According to ML-r²SCAN on a learned potential's paths, iodine diffusion via vacancies in C12H11IO [P-1] (ion charge: 2, path: the easiest) has an activation energy for migration of 0.98 eV.